Output of a DFT surrogate for real and hypothetical materials.

With ML-r²SCANh, we obtain for Zr2O2S (P63/mmc) an εs of 18.
Calculations on orthorhombic In4I9Cl3 (No. 58) with ML-r²SCAN+U+rVV10 and HSE06 yield an εs of 7.
With ML-r²SCANh, we obtain for hexagonal FrAcO2 (No. 194) an εs of 20.
Calculations on triclinic Tb2Ag4Ge3O11 (No. 2) with ML-r2SCAN yield an εs of 12.
Calculations on monoclinic Lu3Y13O24 (No. 5) with ML-r2SCAN yield an εs of 13.
With ML-r2SCAN, we obtain for trigonal Ba3SrP2N6 (No. 164) an εs of 16.
With ML-r²SCAN and r²SCAN+rVV10, we obtain for cubic K2Sn2Se3 (No. 198) an εs of 11.
Calculations on orthorhombic Na5AlZnIn4S11 (No. 60) with ML-r2SCAN yield an εs of 12.
Calculations on Ca2MgO3 (Immm) with ML-r²SCAN, with HSE06's ε∞ yield an εs of 18.
With ML-r²SCANh, we obtain for orthorhombic SbInO3 (No. 62) an εs of 23.
Calculations on NaVWO6 (R3) with ML-r2SCAN yield an εs of 28.
With ML-r²SCAN+rVV10 and HSE06, we obtain for RbVP2S7 (C2) an εs of 10.